A fitted model's guesses for known or invented materials.

CoPt5Sb (No. 123); ML-HSE06; estimated band gap 0.00 eV
LaAl3C3 (No. 186); ML-HSE06; estimated band gap 0.57 eV
K5Na2Tl5At6Cl6 (C2); ML-HSE06; estimated band gap 3.26 eV
MgSi11C11 (No. 156); ML-HSEsol; estimated band gap 2.05 eV
ZnC2 (zinc carbide) (No. 136); ML-HSE06; estimated band gap 3.35 eV
TeS2 (C2); ML-DD-RSH-CAM with spin-orbit coupling; estimated band gap 1.96 eV
LiIn3F6 (No. 225); ML-HSE06; estimated band gap 3.63 eV
KSrCaYTe4 (No. 122); ML-HSE06; estimated band gap 2.19 eV
Rb4Zr6CCl18 (No. 12); ML-HSE06; estimated band gap 1.58 eV
MgSc2GaSn3Te7 (No. 31); ML-HSE06; estimated band gap 0.00 eV
ordered NaSr0.5Ca0.5Al3N4 (No. 84); ML-DD-r2SCANH with spin-orbit coupling; estimated band gap 4.85 eV
C20H30Cl2O2As2Ru (No. 2); ML-HSE06; estimated band gap 3.93 eV
TaSbSe3 (No. 12); ML-HSE06; estimated band gap 0.00 eV
AgZn4CoS6 (C2); ML-HSE06; estimated band gap 1.28 eV
CdY2O4 (Fd-3m); ML-HSE06; estimated band gap 4.11 eV
C16H14N2O4 (No. 2); ML-GW (G0W0@r2SCAN); estimated band gap 4.46 eV
Zn2Ac2O5 (No. 64); ML-HSE06; estimated band gap 3.61 eV
Ag4Sn3Hg2Te5Se4 (No. 8); ML-HSE06; estimated band gap 0.16 eV
SrMgCuF6 (No. 2); ML-HSE06; estimated band gap 5.06 eV
LaGdO3 (lanthanum gadolinium oxide) (No. 33); ML-PBE0; estimated band gap 6.47 eV
NiSi2C2 (C2/m); ML-HSE06; estimated band gap 0.00 eV
Ba2WS5 (No. 107); ML-HSE06; estimated band gap 1.10 eV
Hg2As3P (Pc); ML-DD-r2SCANH with spin-orbit coupling; estimated band gap 0.65 eV
RaMnNi2Bi3Pb (P4mm); ML-HSE06; estimated band gap 0.00 eV